Neural-network predictions for known or invented materials

We ran ML-DFT (r2SCAN) on the (101) face of tetragonal Y$_{4}$ZrAg$_{5}$ intermetallic (P4/mmm) and found that its E$_{vac}$ − E$_{F}$ is 3.22 eV.

We ran ML-DFT (r2SCAN) on NaScAs2O7 (C2) and found that its effective hole mass is 3.8 m₀.

When amorphous Au35Ba35Si30 oxide is calculated with ML-DFT (r2SCAN) (remark: a learned potential made the glass), the dielectric constant κ (static) is 11.7.

We ran ML-DFT (r2SCAN) on amorphous Si69Mg29Ti2 oxide (remark: a learned potential made the glass) and found that its E$_{form}$ is -2.92 eV/atom.

We ran ML-r²SCAN+U on monoclinic Li$_{3}$BiMnO$_{6}$ (lithium bismuth manganese oxide) (C2) and found that its K$_{0}$ is 89 GPa.

When amorphous Si55Co21Y17P7 oxide is calculated with ML-DFT (r2SCAN) (remark: a learned potential made the glass), the dielectric constant κ (static) is 7.18.

When the interface between vanadium diantimonide and aluminum phosphide (001) is calculated with ML-DFT (r2SCAN), the interface energy per unit area is 1.02 J m-2.

When a rhombohedral Ca$_{5}$SSe$_{3}$Te(11$\bar{2}$0) slab (R3m) is calculated with ML-r²SCAN+rVV10, the surface energy per unit area is 0.81 J m-2.

We ran ML-DFT (r2SCAN) on amorphous Si76B14P10 oxide (remark: a learned potential made the glass) and found that its dielectric constant κ (static) is 3.80.

When Na3FeAg2S4 (Cmc21) is calculated with ML-DFT (r2SCAN), the CBM effective mass is 14.9 m₀.

We ran ML-DFT (r2SCAN) on amorphous Ca74Zr26 (remark: a learned potential made the glass; the modulus is about 15% above a fully relaxed glass's) and found that its Young's modulus is 20.9 GPa.

We ran ML-r²SCAN+rVV10 on a dilute Ga impurity in rhombohedral Ru (R$\bar{3}$m) and found that its solution enthalpy referenced to the pure solute element is -0.18 eV.

When the (11-2) surface of Ba2Ni2US5 (C2/m) is calculated with ML-r²SCAN+rVV10, the surface energy per unit area is 0.70 J m-2.

When the In_P–P_In double antisite in cubic Sc$_{3}$InP (scandium indium phosphide) (Pm$\bar{3}$m) (charge: 0) is calculated with ML-DFT (r2SCAN), the antisite pair formation energy (nearby sites) is 1.76 eV.

We ran ML-DFT (r2SCAN) on the (10$\bar{1}$3) face of trigonal La$_{3}$Bi$_{2}$S (lanthanum bismuth sulfide) (P$\bar{3}$m1) and found that its E$_{vac}$ − E$_{F}$ is 3.12 eV.

When monoclinic RbCaVCl$_{6}$ (rubidium calcium vanadium chloride) (P2$_{1}$/m) is calculated with ML-r²SCAN+U+rVV10, the CBM effective mass is 21.5 m₀.

We ran ML-r²SCAN+rVV10 on C10H9F3N2O (P21) and found that its K$_{0}$ is 13.4 GPa.

We ran ML-r²SCAN+rVV10 on amorphous Si72N28 oxynitride with 50% N (remark: a learned potential made the glass) and found that its E$_{form}$ is -1.65 eV/atom.

When monolayer platinum diselenide/nickel monoaluminide (110) is calculated with ML-r²SCAN+rVV10, the unrelaxed work of separation W$_{sep}$ is 1.09 J m-2.

We ran ML-r²SCAN with HSE06 band edges on a Cu dopant on a Sr site (Cu$_{Sr}$) in orthorhombic NO$_{3}$PSr$_{2}$ (Pnma) (in the growth that favours it most) (remark: further charges may be stable) and found that its formation energy for E$_{F}$ in the middle of the band gap is 2.31 eV.

When tetragonal MnZrSnO$_{6}$ (manganese zirconium tin oxide) (P4$_{2}$nm) is calculated with ML-hybrid DFT (HSE06), the high-frequency relative permittivity is 5.23.

When the interface between CaAl$_{2}$ and 4H-SiC (000$\bar{1}$) is calculated with ML-r²SCAN with HSE06 band edges (remark: this method failed a lab check), the barrier height Φ$_{Bn}$ is 1.94 eV.

When rhombohedral C$_{9}$H$_{27}$Si$_{4}$ (R$\bar{3}$) is calculated with ML-r²SCAN+rVV10, the effective hole mass is 10.5 m₀.

When SnSCl (Cmce) is calculated with ML-DFT (r2SCAN), the electronic contribution to the dielectric constant from r2SCAN is 5.98.

We ran ML-DFT (r2SCAN) on monoclinic La$_{3}$NOSe$_{2}$ (C2/m) (at 300 K) and found that its isotopically pure κ$_{ph}$ is 2.95 W m⁻¹ K⁻¹.

When Os$_{3}$Ca/amorphous hafnium silicate is calculated with ML-DFT (r2SCAN) (remark: a learned potential made the glass), the unrelaxed work of separation is 1.80 J m-2.

When the interface between dimolybdenum boride and gallium arsenide (100) is calculated with ML-r²SCAN with HSE06 band edges (remark: this method failed a lab check), the barrier height Φ$_{Bn}$ is 0.63 eV.

We ran ML-DFT (r2SCAN) on amorphous Ni$_{0.78}$Ta$_{0.22}$ (remark: a learned potential made the glass) and found that its E$_{form}$ is -0.12 eV/atom.

When amorphous Al91Ta9 oxide is calculated with ML-DFT (r2SCAN) (remark: a learned potential made the glass), the E$_{form}$ is -3.09 eV/atom.

We ran ML-DFT (r2SCAN) on amorphous SiO$_{2}$/HfO$_{2}$ with a mixed-oxide dipole layer (50% Mg, 50% Y) (remark: a learned potential made the glass; this method failed a lab check; the HfO2 is largely crystalline) and found that its V$_{t}$ shift is -0.371 V.

We ran ML-hybrid DFT (HSE06) on In2Ge2O7 (C2/m) and found that its high-frequency relative permittivity is 3.41.

When a monoclinic As$_{2}$MgMnO$_{8}$(11$\bar{2}$) slab (C2/m) is calculated with ML-r²SCAN+U, the VBM depth below vacuum is 7.91 eV.